Estimates from a network trained on simulations for possibly hypothetical materials.

A (104) slab of Co5Al3 [P4/mmm, tetragonal] was studied in ML-RPBE, where its E_ads of CO (RPBE) equals -1.67 eV.
The (010) surface of TiCoNi2 [Amm2] was studied in ML-RPBE, where its E_ads(H) from RPBE equals -0.66 eV.
Within ML-r²SCAN, a (310) slab of Pd6InBi11 [C2, monoclinic] is found to have a r2SCAN-calculated hydrogen adsorption energy ΔE_H of 0.25 eV.
A (210) slab of HfCoGe [Pnma, orthorhombic] was studied in an ML model of the study of adsorption in HSE06 (starting from r2SCAN's structures), where its S adsorption energy (HSE06) equals -2.29 eV.
Within ML-RPBE, a (10-14) slab of Ti3PtN [R-3c, rhombohedral] is found to have an E_ads of CO (RPBE) of -2.24 eV.
Within an ML model of the study of adsorption in HSE06 (starting from r2SCAN's structures), a (001) slab of tungsten diselenide [P-1, triclinic] is found to have a H adsorption energy (HSE06) of 1.17 eV.
A (11-1) slab of AgMo2(NbO4)3 [C2/c, monoclinic] was studied in ML-RPBE, where its E_ads(H) from RPBE equals -0.13 eV.
Within ML-r²SCAN, a (114) slab of ordered Pd2Ge0.5Si0.5 [Pnma, orthorhombic] is found to have a r2SCAN-calculated sulfur adsorption energy ΔE_S of -1.28 eV.
The (10-10) surface of Mg2IrGa [P63/mmc] was studied in an ML model of the study of adsorption in HSE06 (starting from r2SCAN+rVV10's structures), where its O adsorption energy (HSE06) equals -0.55 eV.
A (011) slab of MgZn2Se3 [Imm2, orthorhombic] was studied in ML-RPBE, where its E_ads of CH3 (RPBE) equals 1.93 eV.
Within ML-r²SCAN, a (001) slab of LiSm2YTe5 [Fddd, orthorhombic] is found to have a r2SCAN-calculated adsorption energy E_ads for CO of -0.62 eV.
A (31-1) slab of Zr2Ti2N3 [C2/m, monoclinic] was studied in ML-RPBE, where its E_ads of CH3 (RPBE) equals 0.29 eV.
A (114) slab of Cu3Al [I4/mmm, tetragonal] was studied in ML-RPBE, where its E_ads(O) from RPBE equals -0.07 eV.
Within an ML model of the study of adsorption in HSE06+D4 (starting from r2SCAN's structures), a (001) slab of hafnium dioxide [Pnma, orthorhombic] is found to have an OH adsorption energy (HSE06+D4) of 1.65 eV.
Within ML-RPBE, a (131) slab of Sc4AsP2 [Cmcm, orthorhombic] is found to have an E_ads(H) from RPBE of -0.97 eV.
A (101) slab of MgAl2SiAs4 [I-42m, tetragonal] was studied in ML-r²SCAN, where its r2SCAN-calculated hydrogen adsorption energy ΔE_H equals -0.21 eV.